Values estimated by a neural network (not first-principles results).

Crystal  Space group  Case  Functional  Remark  Result
In6OSc9Zn2  P4/mmm, #123  -  ML-r²SCAN  -  modulus of rigidity 47.0 GPa
a-Al27.7Si7.3La3.5O61.5  -  -  an ML model of a learned potential  -  density 3.19 g/cm³
F12MgN2  P-1, #2  Mg interstitial migration, ion charge: 2, path: the easiest  ML-HSE06 on a learned potential's paths  -  diffusion energy barrier 1.06 eV
Pnma SrY2O4(001) on P-4m2 HgCdTe2(001) [zincblende (100)]  -  -  ML-r2SCAN+rVV10 with HSE06 band edges  -  hole barrier from the film into the substrate -1.91 eV
Ge3MgSe6  R3, #146  -  ML-r²SCAN  -  α_V/3 at room temperature 14.4 ×10⁻⁶ K⁻¹
LaO2Zn  Pmm2, #25  -  ML-r²SCAN  -  plasma frequency 3.50 eV
ordered W0.5Mo0.5Te0.5Se1.5  P-1, #2  -  ML-r2SCAN+rVV10  -  estimated band gap E_g 0.83 eV
amorphous HfO2–Pt3Tc interface  -  -  ML-r²SCAN  a learned potential made the glass; this method failed a lab check  Φ_m,eff 4.83 eV
TiO2(112) (I4_1/amd) on Bi2Te3(0001)  -  -  ML-r2SCAN+rVV10 with HSE06 band edges  -  hole barrier from the film into the substrate -3.11 eV
Ac2H4S2Sr  I4/mmm, #139  -  ML-r²SCAN  -  modulus of rigidity 37.6 GPa
Al3BS8Zn2  P-4, #81  -  ML-HSE  -  estimated band gap E_g 3.83 eV
Hg3NSc9Y2  Pm-3m, #221  neutral vacant Hg site (Va(Hg)), in the mercury-rich limit  ML-r²SCAN  -  energy of formation 3.64 eV